ML-DFT (r2SCAN) predicts that amorphous SiO2/HfO2 with an oxide layer of Sr, at 3.6×10¹⁴ cations/cm² (remark: a learned potential made the glass; this method failed a lab check; the HfO2 is largely crystalline) has a ΔVt of -1.15 V.

ML-DFT (r2SCAN) gives the Ba3Mg12Zn6Ag2Pt13 (0001) surface (space group #160) a work function φ of 2.3 eV.

ML-DFT (r2SCAN) gives crystalline Mo3WSi4 in contact with amorphous HfO2 (remark: a learned potential made the glass; this method failed a lab check) an eWF of 4.1 eV.

ML-DFT (r2SCAN) gives Ca5GaV2 (space group #140) a predicted bandgap of 0.0 eV.

ML-DFT (r2SCAN) gives a-SiTiON (20.6 at.% Si, 14.9 at.% Ti, 51.6 at.% O and 12.9 at.% N) (remark: a learned potential made the glass) a predicted bandgap energy with band tails included of 2.1 eV.

ML-RPBE predicts that the (100) surface of Sc2Cu2Sb (space group P4/mbm) has a H adsorption energy (RPBE) of -0.7 eV.

ML-DFT (r2SCAN) predicts that paired Ba-on-Pb and Pb-on-Ba antisites in BaPbS4 (space group #5) (charge: 0) has an energy required to interchange two atoms on nearby lattice sites of 0.1 eV.

ML-hybrid DFT (HSE06) predicts that Ga8Sn2Bi2Te8S5 (space group #2) has a predicted bandgap of 1.4 eV.

ML-DFT (r2SCAN) gives CeRhIn (space group #189) a shear modulus of 29 GPa.

ML-r2SCAN with HSE06's shift predicts that amorphous silicon boron aluminum oxide (Si0.76B0.19Al0.05O1.88) (remark: a learned potential made the glass; this method failed a lab check) has a predicted optical band gap E_g from the Tauc plot of 8.0 eV.

ML-DFT (r2SCAN) gives RbH2PO3Se (space group #8) a predicted bandgap of 4.4 eV.

ML-RPBE gives the (201) surface of Hf4CoSi (space group P4/mcc) a N adsorption energy (RPBE) of -2.6 eV.